ML-r2SCAN predicts that the (-111) surface of Sr4Ce4O11(O2) (P1) has an ionization energy of 5.1 eV.
ML-PBEsol gives the MgAl2Te4(111) surface (Fd-3m, no. 227) an ionization energy of 5.1 eV.
ML-r2SCAN predicts that the Na2Se2O7(100) surface (C2/c, no. 15) has an ionization energy of 7.8 eV.
ML-r2SCAN+rVV10 predicts that the K2ZnCl4(100) surface (Fd-3m, no. 227) has an ionization energy of 6.9 eV.
ML-r2SCAN predicts that the Al2GeSe(101) surface (I-42d, no. 122) has an ionization energy of 4.8 eV.
ML-r2SCAN predicts that the Mg4InPSe4(010) surface (Cmc21, no. 36) has an ionization energy of 5.9 eV.
ML-r2SCAN gives the SrLuLiS3(130) surface (Cmcm, no. 63) an ionization energy of 4.9 eV.
ML-r2SCAN+rVV10 predicts that the (110) surface of Zr(BH4)4 (P-43m) has an ionization energy of 8.3 eV.
ML-r2SCAN gives the C12H9BrN2(100) surface (P-1, no. 2) an ionization energy of 5.4 eV.
ML-r2SCAN+rVV10 gives the Sr2Si5N8(100) surface (Pmn21, no. 31) an ionization energy of 5.4 eV.
ML-r2SCAN gives the (100) face of AlO(NO3) (Pnma, no. 62) an ionization energy of 8.2 eV.
ML-r2SCAN+rVV10 predicts that the Sr3(SbO3)As(10-12) surface (P63/mmc, no. 194) has an ionization energy of 2.7 eV.
ML-r2SCAN+U gives the CdPdPt2S6(110) surface (Cmmm, no. 65) an ionization energy of 5.6 eV.
ML-r2SCAN predicts that the Zn2P2O(112) surface (I-4m2, no. 119) has an ionization energy of 5.0 eV.
ML-r2SCAN+rVV10 predicts that the (121) surface of NdGaO3 (Pnma) (remark: 4f levels left out) has an ionization energy of 6.6 eV.
ML-r2SCAN+rVV10 gives the ThTiO4(102) surface (P21212, no. 18) an ionization energy of 6.6 eV.
ML-r2SCAN gives the Y3SbS6(010) surface (Cmc21, no. 36) an ionization energy of 5.8 eV.
ML-r2SCAN+rVV10 gives the CsLiCdSe2(100) surface (I-4m2, no. 119) an ionization energy of 4.9 eV.
ML-r2SCAN gives the CaBiAlO4(111) surface (Cmcm, no. 63) an ionization energy of 5.2 eV.
ML-r2SCAN predicts that the BiHf15O32(201) surface (P1, no. 1) has an ionization energy of 6.1 eV.
ML-r2SCAN predicts that the SiC(10-11) surface (P-3m1, no. 164) has an ionization energy of 5.2 eV.
ML-r2SCAN+rVV10 predicts that the BiIn2GaS6(011) surface (P21/m, no. 11) has an ionization energy of 5.7 eV.
ML-r2SCAN gives the BaSnO2(110) surface (I-42d, no. 122) an ionization energy of 3.8 eV.
ML-r2SCAN predicts that the Zn3ScN3(10-11) surface (R3m, no. 160) has an ionization energy of 4.2 eV.
ML-r2SCAN predicts that the Hg5CdO6(010) surface (Cm, no. 8) has an ionization energy of 5.7 eV.
ML-r2SCAN predicts that the K2Ca2AsP(001) surface (P4mm, no. 99) has an ionization energy of 2.5 eV.
ML-r2SCAN gives the CsYZnSe3(100) surface (Cmcm, no. 63) an ionization energy of 4.9 eV.
ML-r2SCAN+rVV10 predicts that the Sr5SnTe6(0001) surface (P-3m1, no. 164) has an ionization energy of 5.2 eV.
ML-r2SCAN+rVV10 predicts that the (10-10) surface of CaCoOTe (P63mc) has an ionization energy of 4.8 eV.
ML-r2SCAN gives the Ca2ZnO3(131) surface (C2/m, no. 12) an ionization energy of 4.4 eV.
ML-r2SCAN predicts that the Ca5MgS6(11-1) surface (C2/m, no. 12) has an ionization energy of 5.2 eV.
ML-r2SCAN+rVV10 predicts that the (0001) surface of AlSe (P63/mmc) has an ionization energy of 5.8 eV.